Estimates for ideal, clean interfaces

estimated r²SCAN+rVV10 gives WB2 (0001) [P6_3/mmc] covered by Co2MnGe (111) [Fm-3m] a W_sep of 5.2 J m⁻². estimated r²SCAN+rVV10 predicts that Fm-3m YH2(111) on Cmcm Zr3AlN(001) has a W_sep of 1.97 J m⁻².